A fitted model's guesses for real and hypothetical materials

| Crystal | Symmetry | Theory | Hole effective mass [mₑ] |
|---|---|---|---|
| rhombohedral RbNaDy2O4 | R-3m | ML-DFT (r2SCAN) | 2.94 |
| BiCu3O4 | P21/c | ML-r2SCAN+rVV10 | 2.80 |